# Predictions of a model fitted to DFT for possibly hypothetical materials

ML-r2SCAN gives Ti3SiAu4 (space group R-3m, #166) an estimated band gap of 0.00 eV.
ML-r2SCAN gives melt-quenched amorphous 37.9SnO2–14.9In2O3–24.1GeO2–23WO3 (mol%) (remark: a learned potential made the glass) a static k value of 12.8.